Li10Lu3Mg12Ni2N19 (space group P321), (10-10) surface by ML-PBEsol -> specific surface energy 1.18 J/m^2
non-crystalline ZrO2-TeO2-Li2O (molar ratio 51.9:37.6:10.5) by ML-r2SCAN+rVV10 (remark: a learned potential made the glass) -> volumetric mass density 5.07 g/cm3
tetragonal ThW2Si2B (space group P4/mmm), (102)-oriented surface by ML-r2SCAN -> specific surface energy 2.07 J/m^2
orthorhombic Th(SeO3)(SeO4) (space group Pcca) by ML-r2SCANh -> ΔH_f -1.81 eV/atom
orthorhombic dipotassium tellurate (space group Pnma), (001)-oriented surface by ML-r2SCAN+rVV10 -> ionization potential 5.93 eV
SiAsPbSe3 (space group I-4), As vacancy by ML-DD-RSH-CAM (remark: further charges may be stable) -> (0/−1) CTL above the VBM 0.67 eV
cubic Sr2AgSb (space group Fm-3m) by ML-r2SCAN+rVV10 -> m_h* 0.136 m_0
hexagonal Mg3RuIr2Si3 (space group P-62m) by ML-r2SCAN -> shear modulus G 74 GPa
Pm-3m ThTe(100) on Pnma BaSi2O5(100) by ML-r2SCAN+rVV10 with HSE06 band edges (remark: this method failed a lab check) -> Schottky barrier to the conduction band 1.01 eV
monoclinic Cs2LaTc2Se2F13 (space group C2/m) by ML-r2SCAN -> direction-averaged coefficient of linear thermal expansion (CLTE) at room temperature 22.5 ppm/K
tetragonal RbPb2I2F3 (space group I-42m) by ML-vdW-DF3-opt2 -> estimated bandgap 2.65 eV
Al0.125Ga0.875As/InAs0.125P0.875 interface, coherently strained to (001)-oriented In0.875Al0.125As by ML-HSE06 + SOC (remark: this method failed a lab check) -> conduction-band edge of InAs0.125P0.875 above that of Al0.125Ga0.875As 0.06 eV